Machine-learning estimates for known or invented materials (not first-principles results):

We ran ML-r²SCAN on Y₄SiNS₂ in P3̄m1, No. 164 and found that its ε2^inter(5 eV) is 5.67.

We ran ML-r2SCAN+U on Fe2AsP3O12 in Cm and found that its mdh* is 8.1 mₑ.

When CsRbSiTeSe₂ in C2/m, No. 12 (absolute temperature 300 K) is calculated with ML-r2SCAN+rVV10, the phonon frequency below which 90% of the heat is carried is 92 cm^-1.

When GaSCl in Pnnm, No. 58 is calculated with ML-HSE06+D3, the magnetic moment per atom is 0.000 μB per atom.

We ran ML-r²SCAN on Ni₃Ge₂Se₈ in C2/m, No. 12 and found that its magnetic moment per atom is 0.001 μB per atom.

When the Pb_Bi defect in Ti₂Ni₂AlBi in I4̄2d, No. 122 is calculated with ML-r2SCAN with HSE06 band edges (remark: further charges may be stable), the (0/-) level's depth below the conduction band minimum is 0.62 eV.

When glassy Al₃₄Ni₆₆ is calculated with ML-r²SCAN (remark: a learned potential made the glass), the bond length (mean) is 2.534 Å.

We ran ML-r2SCAN+rVV10 on LiGaHfCl₆ in P3̄1c, No. 163 and found that its c-axis electron effective mass is 1.84 mₑ.